Learned estimates of DFT results for real and hypothetical materials:

| compound | symmetry | system | method | remark | result |
|---|---|---|---|---|---|
| KSbO2 | C2/c | (110) surface, from the bulk band edges | ML-HSE06 hybrid DFT | - | E_vac − E_VBM 4.0 eV |
| CuPd(110) on La-ended La2SiO5(010) (X1 oxyorthosilicate structure) | - | - | ML-r2SCAN+rVV10 | this method failed a lab check | work of separation 1.0 J/m^2 |
| beta-Co | - | dilute Cu solute | ML-r2SCAN meta-GGA | - | heat of solution ΔH_sol from the pure element 0.5 eV |
| a-Hf0.7Zr0.12Bi0.09Ti0.09O1.955 | - | - | ML-r2SCAN+rVV10 | a learned potential made the glass | dens. 8.5 g/cm³ |